Surrogate-model predictions

Formula & Functional & Remark & Interfacial work of separation [J/m²] \\
\hline
cubic cobalt disilicide (111)/cubic ScPtSb(110) & ML-estimated r2SCAN+rVV10 & this method failed a lab check: work of separation & 2.1 \\
Pt(001) on MoN(0001) (δ-MoN structure) & ML-estimated r2SCAN+rVV10 & this method has passed no lab check, and failed one on pairs that react & 3.2 \\
B2 TbMg(110)/tetragonal palladium sulfide (110) & ML-estimated r2SCAN+rVV10 & this method failed a lab check: work of separation & 3.1 \\
hexagonal zinc sulfide (10-10)/rhombohedral KLaO2(0001) & ML-estimated r2SCAN+rVV10 & - & 0.3 \\
hexagonal titanium monoselenide (10-10)/orthorhombic nickel monosilicide (011) & ML-estimated r2SCAN+rVV10 & - & 1.5 \\
hexagonal Nb2AlC(0001)/orthorhombic Ir2Si(001) & ML-estimated r2SCAN+rVV10 & - & 5.6 \\
Pt3Sn(111)/TaN-terminated ε-TaN-structured tantalum nitride (11−21) interface & ML-estimated r2SCAN+rVV10 & this method has passed no lab check, and failed one on pairs that react & 3 \\
cubic TbHg(110)/wolframite indium niobate (110) & ML-estimated r2SCAN+rVV10 & this method failed a lab check: work of separation & 2.7 \\
Al(111) on GeO2(0001) (quartz structure) & ML-estimated r2SCAN+rVV10 & this method failed a lab check: a work of adhesion's change between two substrates & 0.3 \\
AlB2-type ThNi2(0001)/cubic yttrium dihydride (111) & ML-estimated r2SCAN+rVV10 & - & 2.7 \\
C40 niobium digermanide (0001)/rhombohedral Bi2Te2S(0001) & ML-estimated r2SCAN+rVV10 & this method failed a lab check: work of separation & 0.8 \\
rhombohedral thallium bismuth sulfide (10-14)/tetragonal strontium hydride bromide (001) & ML-estimated r2SCAN+rVV10 & - & 0.4 \\
Pm-3m Ni3Ge(110) on Fm-3m LaH2(111) & ML-estimated r2SCAN+rVV10 & - & 3.1 \\
cubic calcium(100)/orthorhombic bismuth indate (100) & ML-estimated r2SCAN+rVV10 & this method failed a lab check: work of separation & 2.5 \\
cubic LaCd(110)/trigonal lanthanum oxide (01-11) & ML-estimated r2SCAN+rVV10 & this method failed a lab check: work of separation & 1 \\
P63/mmc Ti2AlC(0001) on P21/c Ca3WO6(10-1) & ML-estimated r2SCAN+rVV10 & this method failed a lab check: work of separation & 3 \\